Formula  Space group  Case  Functional  Remark  Result
(001) monoclinic Na2Ag2ZrS4 surface  No. 12  from the bulk band edges  ML-hybrid DFT (HSE06)  -  ionization potential 3.7 eV
non-crystalline Zr0.37Pb0.28La0.25Si0.1O1.595  -  -  ML-r2SCAN+rVV10  a learned potential made the glass  formation energy -3.1 eV/atom
In0.5625Al0.0625Ga0.375As/In0.5Al0.125Ga0.375As heterostructure, pseudomorphic on In0.3125Ga0.6875As0.5P0.5(001)  -  -  ML-HSE06 + spin-orbit coupling  this method failed a lab check  hole barrier from the first layer into the second 0.1 eV
cubic BaSe(100)/tetragonal BaTiO3(110) heterostructure  -  -  ML-r2SCAN+rVV10 with HSE06 band edges  -  valence offset (film less substrate) 2.0 eV
orthorhombic CaNb2O4(010)/rhombohedral Al4C3(0001) heterostructure  -  -  ML-r2SCAN+rVV10 with HSE06 band edges  -  valence offset (film less substrate) 2.0 eV
Be(0001)/BeAl2O4(100) interface  -  -  ML-r2SCAN+rVV10 with HSE06 band edges  -  electron barrier 4.9 eV
bilayer AgS2I  -  -  ML-r2SCAN+rVV10  this method failed a lab check  work of separation 0.27 J/m²
(10-12) hexagonal Cs2KSb surface  No. 194  -  ML-DFT (r2SCAN)  -  ionization potential 1.9 eV
C13H8ClNO3  P-1  -  ML-r2SCAN+rVV10  -  mean electron mass 8 electron masses
TiSnWO7  P-1  -  ML-DFT (r2SCAN)  -  shear modulus 70 GPa
(0001) hexagonal KTa2NbSi6N12 surface  No. 189  -  an ML model of the study of adsorption in HSE06 (starting from r2SCAN+rVV10's structures)  -  adsorption energy of H2O by HSE06 -0.6 eV
tetragonal MgInYSe4  No. 82  pair of Y_In and In_Y antisite defects, charge: 0  ML-r2SCAN+rVV10  -  energy to exchange two nearby atoms 1.4 eV
ScMoAl2  Immm  -  ML-DFT (r2SCAN)  -  estimated band gap 0.0 eV
Li in Cu at 650 K  -  -  ML-DFT (r2SCAN)  -  free energy of segregation to grain boundaries -0.2 eV
(Ga,P)Ox-inserted amorphous SiO2/HfO2 (inserted cations: 75% Ga, 25% P)  -  -  ML-DFT (r2SCAN)  a learned potential made the glass; this method failed a lab check; the HfO2 is largely crystalline  threshold shift 0.00 V
monoclinic Fr3NpCl6  No. 12  -  ML-hybrid DFT (HSE06)  -  estimated band gap 3.5 eV
La0.5Bi0.5LuO3/CaSnO3 on KTaO3(001)  -  -  an ML model of a dielectric-dependent hybrid + spin-orbit coupling  this method failed a lab check  electron barrier from the first layer into the second -1.0 eV
GeSn (12.5% Sn)/Al0.875Ga0.125As0.8125P0.1875 heterostructure, pseudomorphic on InP(110)  -  -  ML-HSE06 + spin-orbit coupling  this method failed a lab check  hole barrier from the first layer into the second 1.1 eV
cubic Ca3SnO  No. 221  antisite Sn on the O sublattice, growth conditions giving the lowest defect formation energy  ML-r2SCAN with HSE06 band edges  further charges may be stable  formation energy with Fermi level in mid gap 4.8 eV
fcc vanadium  -  single tungsten impurity atom  ML-DFT (r2SCAN)  -  heat of solution from its element -0.1 eV
C12H8CdN8Cl2  P-1  neutral C vacancy, C-rich  ML-r2SCAN+rVV10  -  defect formation energy 0.4 eV
monoclinic NbAs2(20-1) on tetragonal BaHI(001)  -  -  ML-r2SCAN+rVV10 with HSE06 band edges  this method failed a lab check  electron barrier 2.2 eV
monoclinic barium pyrovanadate (Ba2V2O7)  No. 12  H interstitial  ML-DD-RSH-CAM  further charges may be stable  transition level above valence band (+1/0) 3.8 eV
tetragonal GaSiO3  No. 88  -  ML-DFT (r2SCAN)  -  energy of formation -2.4 eV per atom